# Estimates from a network trained on simulations for real and hypothetical materials (not simulated directly)

[ML-r2SCAN shifted to the HSE06 gap] RbZn4As3 [P4/mmm]: c-axis refractive index at 589 nm = 3.58